LaGaO3 (space group Pnma), O vacancy
functional: ML-DD-RSH-CAM
remark: further charges may be stable
trap level Et − Ev (0/-): 5.9 eV

Ag3Sn2Ge3P6 (space group I-43m, cubic), S_{P}
functional: ML-r2SCAN with HSE06 band edges
remark: further charges may be stable
trap level Et − Ev (0/-): 0.4 eV

CdZnGe2P4 (space group I-4), Li on Zn's site
functional: ML-r2SCAN with HSE06 band edges
remark: further charges may be stable
trap level Et − Ev (0/-): 0.0 eV

La3Cu3P4 (space group I-43d, cubic), V_{P}
functional: ML-HSE06
remark: further charges may be stable
trap level Et − Ev (0/-): 0.8 eV

AgRhO2 (space group P21/c, monoclinic), Ag_{Rh}
functional: ML-r2SCAN with HSE06 band edges
remark: further charges may be stable
trap level Et − Ev (0/-): 1.0 eV

Cu2Si2SeS3 (space group C2, monoclinic), V_{Se}
functional: ML-r2SCAN with HSE06 band edges
remark: further charges may be stable
trap level Et − Ev (0/-): 1.4 eV

ScTaO4 (space group I41md, tetragonal), W_{Ta}
functional: ML-DD-RSH-CAM
remark: further charges may be stable
trap level Et − Ev (0/-): 4.8 eV

CaMgGe2O6 (space group C2/c, monoclinic), C_{O}
functional: ML-DD-RSH-CAM
remark: further charges may be stable
trap level Et − Ev (0/-): 4.6 eV

TiZrO4 (space group I-4, tetragonal), Ti_{i}
functional: ML-DD-RSH-CAM
remark: further charges may be stable
trap level Et − Ev (0/-): 6.7 eV

Ba2GdCu5S6 (space group C2/m), S vacancy
functional: ML-DD-RSH-CAM
remark: further charges may be stable
trap level Et − Ev (0/-): 2.2 eV

Ag2AlBS4 (space group I-4, tetragonal), V_{S}
functional: ML-HSE06
remark: further charges may be stable
trap level Et − Ev (0/-): 2.5 eV

KAcTe2 (space group R-3m, rhombohedral), Zr_{Ac}
functional: ML-r2SCAN+rVV10 with HSE06 band edges
remark: further charges may be stable
trap level Et − Ev (0/-): 2.4 eV

Cd2TeSe (space group P-4m2, tetragonal), N_{Se}
functional: ML-HSE06
remark: further charges may be stable
trap level Et − Ev (0/-): 0.1 eV

Sr2La2O5 (space group C2/m), N on O's site
functional: ML-r2SCAN with HSE06 band edges
remark: further charges may be stable
trap level Et − Ev (0/-): 2.2 eV

InAl3As4 (space group Pnma, orthorhombic), As_{Al}
functional: ML-r2SCAN with HSE06 band edges
remark: further charges may be stable
trap level Et − Ev (0/-): 1.9 eV

Ca3Ga2As4 (space group C2/c, monoclinic), As_{Ga}
functional: ML-r2SCAN+rVV10 with HSE06 band edges
remark: further charges may be stable
trap level Et − Ev (0/-): 0.9 eV

HgZn3S4 (space group P-43m, cubic), Pt_{Zn}
functional: ML-HSE06
remark: further charges may be stable
trap level Et − Ev (0/-): 1.8 eV

Ca3Al2P4 (space group C2/c, monoclinic), C_{P}
functional: ML-HSE06
remark: further charges may be stable
trap level Et − Ev (0/-): 0.2 eV

Ga4Sb3As (space group P-43m), Se on As's site
functional: ML-r2SCAN+rVV10 with HSE06 band edges
remark: further charges may be stable
trap level Et − Ev (0/-): 0.7 eV

AuMg2AlS4 (space group I-42m, tetragonal), Mg_{Al}
functional: ML-r2SCAN with HSE06 band edges
remark: further charges may be stable
trap level Et − Ev (0/-): 0.7 eV

Ba7Zr(BO3)6 (space group R-3, rhombohedral), I_{O}
functional: ML-r2SCAN with HSE06 band edges
remark: further charges may be stable
trap level Et − Ev (0/-): 4.5 eV

Zn3Al2Se6 (space group R3), Zn vacancy
functional: ML-HSE06
remark: further charges may be stable
trap level Et − Ev (0/-): 0.9 eV

Ba4Nb2TeO12 (space group R3m, rhombohedral), N_{O}
functional: ML-r2SCAN with HSE06 band edges
remark: further charges may be stable
trap level Et − Ev (0/-): 1.6 eV

FeInP2 (space group P-4m2, tetragonal), P_{Fe}
functional: ML-r2SCAN with HSE06 band edges
remark: further charges may be stable
trap level Et − Ev (0/-): 1.2 eV

Na6AlAs3 (space group P-421m, tetragonal), Ge_{As}
functional: ML-r2SCAN+rVV10 with HSE06 band edges
remark: further charges may be stable
trap level Et − Ev (0/-): 0.8 eV

SrTe (space group Fm-3m, cubic), Na_{Sr}
functional: ML-HSE06
remark: further charges may be stable
trap level Et − Ev (0/-): 0.1 eV

LiCdP (space group P4/nmm, tetragonal), Cu_{P}
functional: ML-r2SCAN with HSE06 band edges
remark: further charges may be stable
trap level Et − Ev (0/-): 0.9 eV

Ge2O3 (space group R-3, rhombohedral), V_{O}
functional: ML-DD-RSH-CAM
remark: further charges may be stable
trap level Et − Ev (0/-): 3.4 eV

Rb4ThMo4O16 (space group C2/c, monoclinic), La_{Th}
functional: ML-r2SCAN with HSE06 band edges
remark: further charges may be stable
trap level Et − Ev (0/-): 1.4 eV

PbLa6HfO12 (space group R-3), interstitial La
functional: ML-HSE06
remark: further charges may be stable
trap level Et − Ev (0/-): 3.0 eV

Sr3As4Te3 (space group P2/c, monoclinic), V_{As}
functional: ML-r2SCAN with HSE06 band edges
remark: further charges may be stable
trap level Et − Ev (0/-): 0.6 eV

La6Ge2VS14 (space group P3, trigonal), Va_{Ge}
functional: ML-HSE06
remark: further charges may be stable
trap level Et − Ev (0/-): 1.0 eV